These calculated values have been blurred a little, so none is exact.

Density functional theory with approximate r²SCAN+rVV10 with HSE06 band edges puts the band offset VBM(Bi$_{2}$Te$_{2}$S) − VBM(SnS) for SnS/Bi$_{2}$Te$_{2}$S bilayer (remark: this method failed a lab check: barrier for holes) at about -0.35 eV.
The short answer is that the approximate hybrid DFT (HSE06) migration barrier for 3D percolation for B hopping between interstitial positions in diamond-cubic silicon (1- charge state) is 0.21 eV.
Q: What is the approximate hybrid DFT (HSE06) E$_{bind}$ (positive means attraction) for neutral pair from neutral constituents for a pair made of Ti at the Mg position and B at the Mg position (Ti$_{Mg}$–B$_{Mg}$) in B1 magnesium oxide (remark: B_Mg–Ti_Mg can rearrange into a lower defect)? A: about 0.3 eV.
The upper bound for the barrier height of long-range 3-D migration that approximate DFT (r2SCAN) assigns to As migration by the vacancy mechanism in SiC (P63mc, 4H, on Si's site, paired with a vacancy of Si, charge +1) (remark: The program warned of excitonic_instability at the lowest form or on the highest hop, so an electronic state may not be the lowest; At the highest saddle the closed shell isn't the lowest electronic state; If the spin changes on the way, to 2 unpaired electrons, the barrier in r2SCAN could be as low as 5.51 eV) is 6.74 eV.
In approximate hybrid DFT (HSE06), the E$_{bind}$ (positive means attraction) for neutral pair from neutral constituents associated with B on Si's site next to Ga on Si's site in alpha-quartz SiO2 (P3221) (remark: the host may rearrange around B_Si–Ga_Si(0)) is about 1.23 eV.
The predicted migration barrier E$_{m}$ in the [0 1 0] direction for C migration by the interstitial mechanism in Y2O3 (Ia-3, bixbyite, charge -2), using approximate DFT (r2SCAN), is 2.07 eV.
The approximate PBE0 functional places the E$_{bind}$ (positive means attraction) for C$_{O}$ (q = -2) + V$_{O}$ (q = +1) → (C$_{O}$-V$_{O}$) (q = -1) for a pair made of a vacancy on the O sublattice and C at the O position (V$_{O}$–C$_{O}$) in monoclinic hafnium oxide (P2$_{1}$/c) at about 1.39 eV.
The approximate HSE06+SOC value of the electron barrier height shift for In for Si in plane 2 (site 4, with 4 Si as neighbours) at a contact of amorphous Mo0.33Si0.67 on Si, sample 2 is about -0.11 eV.
Evaluating the shift of the VBO and CBO (InAs − GaSb) for the InAs/GaSb(001) heterostructure with an interfacial Sb atom replaced by N (sheet concentration of 0.66×10¹⁴ atoms/cm²) with approximate DFT (r2SCAN) gives about 0.04 eV.
With exchange and correlation described by approximate r²SCAN (VASP, relaxed, force limit: 0.01), the segregation energy E$_{seg}$ from the bulk for substitutional P on Si site 2 (3 Ge and 1 Si neighbors) in layer 2 of the a-Ti$_{0.50}$(Si,Ge)0.50/Si$_{0.5}$Ge$_{0.5}$ interface (sample 11) is about -0.47 eV.
In approximate hybrid DFT (HSE06), the metastable (+/0) donor level below the conduction band associated with an oxygen–aluminum divacancy (V$_{O}$–V$_{Al}$) in rhombohedral lanthanum aluminate (R$\bar{3}$c) (remark: the host may rearrange around v_Al–v_O(+1)) is 3.72 eV.
The predicted upper-bound estimate of the (2 0 $\bar{1}$) in-plane migration energy barrier for Cl hopping between interstitial positions in β-gallium oxide (1- charge state), using approximate DFT (r2SCAN), is 2.44 eV.
